amorphous Ta21.1Al6.6Ga3.8O68.5 was studied in ML-r2SCAN+rVV10 (remark: a learned potential made the glass), where its Young's modulus equals 95 GPa.
K3CeBr6 [P21/c] was studied in ML-r2SCAN+U+rVV10, where its hole mass equals 45 m_e.
NbAs(001) deposited on LaBO3(100) was studied in ML-r2SCAN+rVV10 with HSE06 band edges (remark: this method failed a lab check), where its electron barrier equals 2.11 eV.
Within ML-r2SCAN with HSE06 band edges, the antimony self-interstitial in Na3HoSb2 [P-3m1] (at the allowed chemical potentials that minimize its formation energy) (remark: further charges may be stable) is found to have a formation energy with Fermi level in mid gap of 2.43 eV.